Surrogate-model predictions

Task: estimate the estimated HSE06 result for the Fe_Hf-O_i complex in polar orthorhombic HfO2 (remark: shallow levels aren't counted).
Answer: -1/-3 transition level relative to the CBM (downward) 3.55 eV